These calculated values have been blurred a little, so none is exact

compound & symmetry & system & method & remark & result \\
\hline
beta-Ga2O3 & C2/m & interstitial H next to interstitial O & approximate HSE06 & - & E(+/-) - E_VBM 2.67 eV \\
baddeleyite-type HfO₂ & - & In_Hf–Sn_Hf center & approximate HSE06 & the host may rearrange around In_Hf–Sn_Hf(+1) & E(+/0) - E_VBM 0.9 eV \\